Machine-learning estimates, not calculations

Formula  Space group  System  Functional  Migration barrier [eV]
ZrO2  P42/nmc  K migration by the interstitial mechanism, tetragonal, charge +1  estimated r2SCAN  1.69
C  No. 227  vacancy-assisted diffusion of substitutional Sr on C sites, diamond-cubic, q = +2  ML-r2SCAN  8.43
Al₂O₃  No. 167  vacancy-assisted diffusion of substitutional P on O sites, corundum, q = -1  ML-r2SCAN  4.85
TaC  No. 225  vacancy-assisted diffusion of substitutional As on C sites, rock-salt  surrogate r2SCAN  4.12
AlAs  F-43m  Si migration by the interstitial mechanism, zinc-blende, charge +2  ML-estimated r2SCAN  1.23
SnO₂  No. 136  interstitial Si (Siᵢ) diffusion, rutile, q = +2  estimated r2SCAN  1.23
SiC  No. 186  vacancy-assisted diffusion of substitutional Sr on Si sites, 4H, q = +2  ML-predicted r2SCAN  4.74
TiN  No. 225  vacancy-assisted diffusion of substitutional vanadium on N sites, rock-salt  surrogate r2SCAN  4.1
InGaAs2  P-4m2  Pt migration by the interstitial mechanism, ordered zinc-blende, charge 0  ML-HSE06  0.63
Ge  No. 227  vacancy-assisted diffusion of substitutional Br on Ge sites, diamond-cubic, q = -1  surrogate r2SCAN  1.34
YF₃  No. 62  interstitial Ge (Geᵢ) diffusion, orthorhombic, q = +4  ML-predicted HSE06  2.04
WS₂  No. 194  interstitial As (Asᵢ) diffusion, bulk 2H, q = -1  surrogate HSE06  1.1